Surrogate-model predictions

Within surrogate DFT-HSE06, Be on Ga's site next to Ta on Ga's site in wurtzite GaN [P63mc] (remark: shallow levels aren't counted) is found to have a transition level above valence band (+1/0) of 2.97 eV.
Within ML-DFT-HSE06, a P-on-Zn substitution complexed with a S-on-Te substitution in ZnTe [F-43m] (remark: shallow levels aren't counted) is found to have a transition level above valence band (+1/-1) of 1.21 eV.
Interstitial Fe diffusion in rutile SnO2 (charge state 0) was studied in ML-predicted DFT-r2SCAN, where its migration barrier equals 0.38 eV.
An Ag-on-Hf substitution complexed with interstitial K in m-HfO2 was studied in ML-DFT-HSE06, where its binding energy (positive if they attract) (Ag_Hf(0) + K_i(+1) → Ag_Hf–K_i(+1)) equals 0.66 eV.
Within estimated DFT-HSE06, Te on a lattice site complexed with interstitial Co in diamond cubic Si [Fd-3m] (remark: shallow levels aren't counted) is found to have a transition level below conduction band (+3/+2) of 1.01 eV.
A N-on-O substitution complexed with interstitial Fe in bixbyite In2O3 was studied in surrogate DFT-HSE06 (remark: shallow levels aren't counted), where its transition level above valence band (+3/+2) equals 0.66 eV.
Within estimated DFT-HSE06, interstitial Hf diffusion in 4H-SiC (charge state +2) is found to have a migration barrier of 2.34 eV.
Interstitial Cr diffusion in wurtzite BeO (charge state +3) was studied in estimated DFT-r2SCAN, where its migration barrier equals 2.03 eV.
Sn migration by the vacancy mechanism in ZnS [F-43m] (zinc-blende, on Zn's site, paired with a vacancy of Zn, charge -2) was studied in ML-predicted DFT-r2SCAN, where its migration barrier equals 1.56 eV.
Within ML-DFT-HSE06, an Al-on-Ga substitution complexed with interstitial Li in zinc-blende GaAs is found to have a binding energy (positive if they attract) (Al_Ga(0) + Li_i(+1) → Al_Ga–Li_i(+1)) of -0.06 eV.
Within ML-predicted DFT-HSE06, a F-on-O substitution complexed with a Sn-on-Al substitution in α-Al2O3 is found to have a binding energy (positive if they attract) (Fermi level at the conduction band's bottom) of 2.16 eV.
Within ML-estimated DFT-HSE06, an As-on-Ga substitution complexed with a C-on-O substitution in β-Ga2O3 (remark: shallow levels aren't counted) is found to have a transition level above valence band (+6/+4) of 1.53 eV.
A P-on-N substitution complexed with interstitial Cu in BN [F-43m] was studied in surrogate DFT-HSE06 (remark: shallow levels aren't counted), where its transition level above valence band (+1/0) equals 4.64 eV.
Within ML-predicted DFT-HSE06, a Mg-on-Zr substitution complexed with interstitial Mn in monoclinic ZrO2 is found to have a binding energy (positive if they attract) (Mg_Zr(-2) + Mn_i(+4) → Mg_Zr–Mn_i(+2)) of 2.88 eV.
A C-on-La substitution complexed with a Sr-on-La substitution in hexagonal La2O3 was studied in ML-estimated DFT-HSE06, where its binding energy (positive if they attract) (C_La(+3) + Sr_La(0) → C_La–Sr_La(+3)) equals 0.91 eV.
Sb migration by the interstitial mechanism in CdTe [F-43m] (zinc-blende, charge +3) was studied in estimated DFT-r2SCAN, where its migration barrier equals 1.02 eV.